Sb3In/amorphous HfSiO4 gate stack
functional: ML-DFT-r2SCAN
remark: a learned potential made the glass; this method failed a lab check
eWF: 4.44 eV

Co3Al on amorphous ZrO2 with 7 O/nm² between them
functional: ML-DFT-r2SCAN
remark: a learned potential made the glass; this method failed a lab check
eWF: 4.46 eV

largely disordered BaV/amorphous ZrO2 gate stack
functional: ML-DFT-r2SCAN
remark: a learned potential made the glass; this method failed a lab check
eWF: 3.48 eV

crystalline MoTiC2/amorphous ZrO2 gate stack
functional: ML-DFT-r2SCAN
remark: a learned potential made the glass; this method failed a lab check
eWF: 4.19 eV

Ta3La/amorphous Al2O3 gate stack
functional: ML-DFT-r2SCAN
remark: a learned potential made the glass; this method failed a lab check
eWF: 3.41 eV

BaMn on amorphous HfSiO4
functional: ML-DFT-r2SCAN
remark: a learned potential made the glass; this method failed a lab check
eWF: 3.62 eV

Fe3Cd/amorphous ZrO2 gate stack
functional: ML-DFT-r2SCAN
remark: a learned potential made the glass; this method failed a lab check
eWF: 3.97 eV

Ni3Si/amorphous HfO2 gate stack
functional: ML-DFT-r2SCAN
remark: a learned potential made the glass; this method failed a lab check
eWF: 4.21 eV

CoLu/amorphous ZrO2 gate stack
functional: ML-DFT-r2SCAN
remark: a learned potential made the glass; this method failed a lab check
eWF: 3.60 eV

largely disordered Zr3Ca/amorphous Al2O3 gate stack, with 7 interfacial O atoms per nm²
functional: ML-DFT-r2SCAN
remark: a learned potential made the glass; this method failed a lab check
eWF: 3.17 eV

In3Os/amorphous ZrO2 gate stack
functional: ML-DFT-r2SCAN
remark: a learned potential made the glass; this method failed a lab check
eWF: 3.98 eV

crystalline AgIr/amorphous HfO2 gate stack
functional: ML-DFT-r2SCAN
remark: a learned potential made the glass; this method failed a lab check
eWF: 4.64 eV

HfTa on amorphous HfSiO4
functional: ML-DFT-r2SCAN
remark: a learned potential made the glass; this method failed a lab check
eWF: 3.97 eV

AuNi/amorphous SiO2 gate stack
functional: ML-DFT-r2SCAN
remark: a learned potential made the glass; this method failed a lab check
eWF: 4.67 eV

largely disordered BeIr/amorphous ZrO2 gate stack, with 7 interfacial O atoms per nm²
functional: ML-DFT-r2SCAN
remark: a learned potential made the glass; this method failed a lab check
eWF: 4.58 eV

Cu3Ir/amorphous HfO2 gate stack
functional: ML-DFT-r2SCAN
remark: a learned potential made the glass; this method failed a lab check
eWF: 4.16 eV